A machine-learned model estimated all of the following values to approximate the stated functional; they are not calculations or measurements. Some random noise has been added.

The value we adopt for the surrogate r2SCAN work of separation (relaxed, with the impurity staying on whichever surface gives the lower energy) of Pd(111) on ZrO2(111) (baddeleyite structure) with N at an areal density of 5.1 nm^-2 between them (remark: not checked against measurements) is 0.49 J/m2.
For the segregation energy of In occupying one Si site located at the Si(110)/ScGe (CrB type) boundary (remark: an idealized interface), surrogate r2SCAN yields -1.93 eV.
The value we adopt for the surrogate HSE06 incremental binding energy (separate cluster and interstitial minus the combined complex, all neutral) of an interstitial Pt atom trapped by the vacancy-dopant cluster P3V in germanium is about 4.16 eV.
Within the surrogate r2SCAN approximation, the interfacial segregation energy for the HfMo2/Si(110) heterointerface hosting substitutional Zn on the Si site (remark: an idealized interface) takes the value -2.3 eV.
The surrogate HSE06 value of the neutral-pair binding energy for Ru at a site normally held by Si as a nearest neighbour of Li at an interstitial site in SiGe, ordered as zinc blende (the real alloy is random) is 1.4 eV.
Evaluating the work of separation for an overlayer of CuPd(110) on RuO2(100) (rutile structure) with 1.1e15 Cr atoms per square centimetre at the buried interface (remark: this method has passed no lab check, and failed one on pairs that react) with surrogate r2SCAN+rVV10 gives 2.7 J/m².
Within surrogate r2SCAN, the segregation energy (dopant energy at the best interface site minus that inside the semiconductor) for one Sn atom in place of a host Si atom at the interface of BaGe on Si(001) (remark: an idealized interface) comes to about -0.61 eV.
With exchange and correlation described by surrogate r2SCAN, the impurity-modified work of separation for Au(001) bonded to Al-ended 211 MAX-type Nb2AlC(0001) with P impurities at 1.3e15 cm⁻² in between (remark: not checked against measurements) is about 0.95 J/m2.
As for In occupying one Ge site and interstitial Cr side by side in SiGe, the pair binding energy (neutral charge states, negative if unbound) with surrogate HSE06 comes out at about 1.3 eV.
Note that the surrogate r2SCAN segregation energy (final minus initial energy as the dopant leaves the semiconductor interior for the best interface site) for Sn substituting for Si at the boundary between Si(001) and a film of LaCu2 (remark: an idealized interface) is -0.7 eV.
The value we adopt for the surrogate HSE06 pair stabilization energy (energy saved by combining two neutral defects into a neutral complex) of the first-neighbour pair formed by one Mo atom in place of a host Sn atom and Zn at an interstitial site in SnO2 (P42/mnm) is 1.6 eV.
